Machine-learning estimates, not calculations

interface between Pd (111) and Ca-terminated orthorhombic perovskite-type CaTiO3 (010) / ML-estimated r2SCAN+rVV10 (remark: this method failed a lab check: a work of adhesion's change between two substrates) / work of separation 1.2 J/m²
Cs (110)/ZrPtGe (001) stack / ML-estimated r2SCAN+rVV10 / work of separation 1.07 J/m²
CsAgO (101)/ScAlN2 (100) [wurtzite (11-20)] stack / ML-estimated r2SCAN+rVV10 / work of separation 1.16 J/m²
Ti2AlC (0001)/B13C2 (0001) stack / ML-estimated r2SCAN+rVV10 / work of separation 4.66 J/m²
ferroelectric orthorhombic ZrO2 (100)/CsCuO (100) stack / ML-estimated r2SCAN+rVV10 / work of separation 1.13 J/m²
La2GeI2 (0001)/Cu2S (102) stack / ML-estimated r2SCAN+rVV10 / work of separation 0.26 J/m²
V2AlC (0001)/TlSbTe2 (0001) stack / ML-estimated r2SCAN+rVV10 (remark: this method failed a lab check: work of separation) / work of separation 0.94 J/m²
Ag2F (01-11)/RuAl2 (101) stack / ML-estimated r2SCAN+rVV10 (remark: this method failed a lab check: work of separation) / work of separation 2.32 J/m²